Surrogate-model predictions for possibly hypothetical materials (not simulated directly).

## Ca(CH4N2S)2(SCN)2 (P-1)
ML-r2SCAN+rVV10 results
remark: without LO-TO splitting
highest-frequency Γ mode without LO–TO splitting: 3626 cm-1

## Co5Ni (No. 65)
ML-r2SCAN results
remark: without LO-TO splitting
highest-frequency Γ mode without LO–TO splitting: 280 cm-1